Machine-learning estimates, not calculations

| crystal | space group | system | method | migration barrier [eV] |
|---|---|---|---|---|
| zinc-blende boron arsenide | - | V_B-mediated Be_B diffusion, charge state 0 | estimated r²SCAN | 2.97 |
| AlN | P63mc | Hf migration by the interstitial mechanism, wurtzite, charge +2 | ML-estimated HSE06 | 2.01 |
| orthorhombic disilicon dinitride oxide | - | carbon hopping between interstitial positions, charge state +4 | surrogate r²SCAN | 1.79 |
| SrTiO3 | I4/mcm | N migration by the vacancy mechanism, tetragonal, on O's site, paired with a vacancy of O, charge +3 | surrogate r²SCAN | 1.05 |
| rutile germania | - | platinum hopping between interstitial positions, charge state +2 | surrogate HSE06 | 1.27 |
| 3C-silicon carbide | - | V_Si-mediated Mg_Si diffusion, charge state -4 | estimated r²SCAN | 3.93 |
| rock-salt zirconium nitride | - | V_N-mediated Sn_N diffusion | ML-predicted r²SCAN | 4.7 |
| InP (indium phosphide) | - | palladium hopping between interstitial positions, charge state +2 | ML-estimated r²SCAN | 0.86 |
| tetragonal tin monoxide | - | niobium hopping between interstitial positions, charge state +3 | ML-estimated r²SCAN | 1.1 |